Properties predicted by machine learning for possibly hypothetical materials (not simulated directly):

[ML-r2SCAN with HSE06 band edges] HfSm2S5 [Pnma], V_Hf, growth conditions giving the lowest defect formation energy (remark: further charges may be stable): formation energy with Fermi level in mid gap = 2.44 eV
[ML-r2SCAN with HSE06 band edges] Cd7Zn7Mg2S16 [F222], Mg_i, growth conditions giving the lowest defect formation energy (remark: further charges may be stable): formation energy with Fermi level in mid gap = 1.10 eV
[ML-r2SCAN with HSE06 band edges] orthorhombic CaGe2O5, F_O, growth conditions giving the lowest defect formation energy (remark: further charges may be stable): formation energy with Fermi level in mid gap = -0.16 eV
[ML-r2SCAN+rVV10 with HSE06 band edges] NbS3 [P-1], F_S, growth conditions giving the lowest defect formation energy (remark: further charges may be stable): formation energy with Fermi level in mid gap = 1.01 eV